Estimates for ideal, clean interfaces

compound  functional  remark  work of separation W_sep [J m⁻²]
NiAl(110) bonded to B-ended NbB2(0001)  ML-predicted r2SCAN+rVV10  this method has passed no lab check, and failed one on pairs that react  3.33
Fm-3m YSb(100) on Fm-3m BaS(100)  ML-predicted r2SCAN+rVV10  this method failed a lab check: work of separation  1.04
MnPd(001) [P4/mmm]/YSi2(001) [I41/amd]  ML-predicted r2SCAN+rVV10  -  4.24
Tl2PtCl6(111) [Fm-3m]/MgI2(0001) [P-3m1]  ML-predicted r2SCAN+rVV10  -  0.22